Predictions of a model fitted to DFT for known or invented materials

At the ML-r²SCAN level, MnNi2Cu [P4/mmm] shows a formation energy of -0.14 eV/atom. According to ML-PBEsol, LiGaSe3 [P21/c] has a formation energy of -0.61 eV/atom. At the ML-r²SCAN level, orthorhombic calcium magnesium hydride CaMgH₄ [Pma2] shows a shear modulus G of 34.6 GPa. At the ML-r2SCAN+rVV10 level, the CuAu(101)/yttrium disilicate (110) interface (remark: this method failed a lab check) shows a work of separation of 0.83 J/m². At the ML-r2SCAN+rVV10 with HSE06 band edges level, tribarium silicate (112) [I4/mcm] grown on aluminum niobate (001) [C2/m] shows a valence band offset of Ba₃SiO₅ with respect to AlNbO₄ of 3.30 eV. According to ML-r²SCAN, the rhodium germanide/gallium antimonide (100) contact has a specific interfacial energy of 0.68 J/m². At the ML-r2SCAN+rVV10 level, orthorhombic yttrium copper magnesium selenide YCuMgSe₃ [Cmcm] shows a shear modulus G of 27.5 GPa. At the ML-HSE06 level, orthorhombic Sr₃GeSe₄ [Pmm2] shows a predicted band gap of 1.79 eV. At the ML-r2SCAN+U level, the monoclinic zinc manganese tantalum oxide Zn₂MnTa₂O₈ (100) surface [C2/c] shows a surface formation energy of 0.85 J/m². At the ML-r2SCAN+rVV10 level, trigonal sodium thallium rhodium iodide NaTl₂RhI₆ [P3̄m1] shows a mh of 1.35 m0. At the ML-r2SCAN with HSE06 band edges level, an O dopant on a Se site (OSe) in enargite-type Cu₃PSe₄ (under the most favorable growth conditions for the defect) (remark: further charges may be stable) shows a ΔHf (EF = E_VBM + Eg/2) of 0.92 eV. At the ML-r²SCAN level, a neutral S vacancy in FrIn5S8 [C2/m] (S-rich) shows a defect formation enthalpy ΔHf of 2.21 eV.